# A fitted model's guesses for possibly hypothetical materials

[an ML model of a learned potential] amorphous Si82Sc18 oxynitride with 23% N: mass density = 2.65 g cm⁻³
[an ML model of a learned potential] non-crystalline YSiTiOxNy (Y:Si:Ti = 49:42:9, O:N = 86:14): mass density = 4.05 g cm⁻³
[an ML model of a learned potential] non-crystalline Si0.54La0.29Al0.17O1.77: mass density = 3.63 g cm⁻³
[an ML model of a learned potential] amorphous As27Ge17Si10S40Se6: mass density = 3.15 g cm⁻³
[an ML model of a learned potential] non-crystalline SiTaOxNy (Si:Ta = 94:6, O:N = 88:12): mass density = 2.66 g cm⁻³
[an ML model of a learned potential] non-crystalline Si0.19Te0.69Se0.12: mass density = 4.71 g cm⁻³
[an ML model of a learned potential] amorphous Si32Al29Y22La17 oxide: mass density = 3.95 g cm⁻³
[an ML model of a learned potential] amorphous Sr49Si41Ta10 oxide: mass density = 4.15 g cm⁻³
[an ML model of a learned potential] non-crystalline Ga0.03As0.44Se0.53: mass density = 4.31 g cm⁻³
[an ML model of a learned potential] amorphous Si84Al16 oxide: mass density = 2.24 g cm⁻³
[an ML model of a learned potential] non-crystalline Al0.35Si0.3Sc0.26Y0.09O1.65: mass density = 3.15 g cm⁻³
[an ML model of a learned potential] melt-quenched amorphous Si₀.₉₂Al₀.₀₆Ti₀.₀₂Ox: mass density = 2.17 g cm⁻³